These calculated values have been blurred a little, so none is exact

Crystal & System & Functional & Neutral-state association energy [eV] \\
\hline
4H-SiC & Si occupying one C site next to Sc on the Si sublattice & approximate HSE06 & 0.37 \\